Estimated by a model fitted to DFT

At the ML-estimated r2SCAN+rVV10 level, P-62m SrP(10-10) on Fd-3m ZnGa2O4(110) shows a work of separation of 1.93 J/m^2.

At the ML-estimated r2SCAN+rVV10 level, fcc Th(100) on cubic ScAl$_3$(111) shows a work of separation of 2.34 J/m^2.

At the ML-estimated r2SCAN+rVV10 level, β′-TaRu(110) on C40 NbGe$_2$(0001) shows a work of separation of 4.13 J/m^2.

According to ML-estimated r2SCAN+rVV10, monoclinic XeF$_3$(11$\bar{1}$) on cubic BaSnO$_3$(100) has a work of separation of 0.72 J/m^2.